Machine-learning estimates, not calculations

[ML-predicted r²SCAN+rVV10] Li(110) (Im-3m) deposited on LaVO4(001) (P2_1/c) (remark: this method failed a lab check: work of separation): work of separation = 1.48 J/m²
[ML-predicted r²SCAN+rVV10] Fm-3m Rh2P(111) on Pm-3m Ca3SnO(110) (remark: this method failed a lab check: work of separation): work of separation = 1.67 J/m²
[ML-predicted r²SCAN+rVV10] TaN(10-10) (P-6m2) deposited on Ba2CaWO6(112) (I4/m) (remark: this method failed a lab check: work of separation): work of separation = 1.47 J/m²
[ML-predicted r²SCAN+rVV10] ScB12(110) (Fm-3m) deposited on LaAlO3(11-20) (R-3c) (remark: this method failed a lab check: work of separation): work of separation = 2.5 J/m²
[ML-predicted r²SCAN+rVV10] NbGa3(001) (I4/mmm) deposited on Cu2CdSiTe4(103) (I-42m) (remark: this method failed a lab check: work of separation): work of separation = 1.58 J/m²
[ML-predicted r²SCAN+rVV10] Cmcm VB(111) on Pm-3m PaIr3(110): work of separation = 4.96 J/m²
[ML-predicted r²SCAN+rVV10] Al(111) (Fm-3m) deposited on Pd(100) (Fm-3m): work of separation = 4.75 J/m²
[ML-predicted r²SCAN+rVV10] Ni3Si(100) (Pm-3m) deposited on YbPd(111) (Pm-3m): work of separation = 3.31 J/m²
[ML-predicted r²SCAN+rVV10] BaAg5(0001) (P6/mmm) deposited on BaF2(111) (Fm-3m) (remark: this method failed a lab check: work of separation): work of separation = 0.5 J/m²
[ML-predicted r²SCAN+rVV10] Fm-3m DyH2(110) on F-43m BN(110) (remark: this method failed a lab check: work of separation): work of separation = 1.7 J/m²
[ML-predicted r²SCAN+rVV10] monoclinic tungsten trioxide-type WO3(−101) covered by CoAl(110) (remark: this method failed a lab check: a work of adhesion's change between two substrates): work of separation = 1.13 J/m²
[ML-predicted r²SCAN+rVV10] I4/mcm W2B(001) on Pm-3m SrTiO3(100) (remark: this method failed a lab check: work of separation): work of separation = 4.01 J/m²
[ML-predicted r²SCAN+rVV10] Ta2C(01-11) (P-3m1) deposited on SrTiO3(110) (Pm-3m) (remark: this method failed a lab check: work of separation): work of separation = 2.25 J/m²
[ML-predicted r²SCAN+rVV10] MgPd(100) (Pm-3m) deposited on AgIn5Se8(001) (P-42m) (remark: this method failed a lab check: work of separation): work of separation = 1.32 J/m²
[ML-predicted r²SCAN+rVV10] P63/mmc Mg(10-10) on I41/a SrMoO4(001) (remark: this method failed a lab check: work of separation): work of separation = 0.61 J/m²
[ML-predicted r²SCAN+rVV10] Mg2GeO4(110) (Fd-3m) deposited on CuInSe2(110) (I-42d): work of separation = 1.35 J/m²
[ML-predicted r²SCAN+rVV10] TiO2(110) (P4_2/mnm) deposited on ZnSe2(110) (Pa-3): work of separation = 0.81 J/m²
[ML-predicted r²SCAN+rVV10] YIr2(100) (Fd-3m) deposited on Ni3S2(01-12) (R32): work of separation = 3.33 J/m²
[ML-predicted r²SCAN+rVV10] cubic perovskite-type KMgF3(110) covered by Co(0001) (remark: this method failed a lab check: a work of adhesion's change between two substrates): work of separation = 0.52 J/m²
[ML-predicted r²SCAN+rVV10] NiGe(001) (Pnma) deposited on Pt2Ge3(201) (Pnma): work of separation = 2.18 J/m²
[ML-predicted r²SCAN+rVV10] Ir2Si(100) (Pnma) deposited on ZrGe2(010) (Cmcm): work of separation = 4.6 J/m²
[ML-predicted r²SCAN+rVV10] Mo3Te4(10-11) (R-3) deposited on Nb5Si3(100) (I4/mcm): work of separation = 1.91 J/m²
[ML-predicted r²SCAN+rVV10] Zr9S2(001) (I4_1/amd) deposited on ZnWO4(010) (P2/c) (remark: this method failed a lab check: work of separation): work of separation = 2.64 J/m²
[ML-predicted r²SCAN+rVV10] I4/mcm Ta2Si(101) on P42/mnm MoO2(001): work of separation = 3.27 J/m²